Surrogate-model predictions

Ir<sub>3</sub>Si (001) (I4/mcm)/Pb (111) (Fm-3m) interface
functional: ML-predicted r²SCAN+rVV10
ideal work of separation: 3.02 J/m2